Output of a DFT surrogate for known or invented materials (not simulated directly).

ML-r²SCAN run on Zr₃InB₈(0001) (space group R3m) finished: surface energy = 0.8 J/m²
ML-r²SCAN run on La₂CuGe₃(112̄2) (space group P6̄m2) finished: surface energy = 0.9 J/m²
ML-r²SCAN+rVV10 run on CdZn₃S₄(100) (space group I4̄2m) finished: surface energy = 0.7 J/m²
ML-r²SCAN run on LiMg₄ScF₁₂(110) (space group I4₁md) finished: surface energy = 0.7 J/m²
ML-r²SCAN run on ZnScGaTiO₆(101̄) (space group P2₁/m) finished: surface energy = 1.0 J/m²
ML-r²SCAN run on HfNb₂C₃(103) (space group Immm) finished: surface energy = 1.7 J/m²
ML-r²SCAN run on CoPt₆Zn(111) (space group P4/mmm) finished: surface energy = 1.9 J/m²
ML-r²SCAN+rVV10 run on Nd₂CuGeO₆(011̄2) (space group R3̄) finished: surface energy = 1.5 J/m²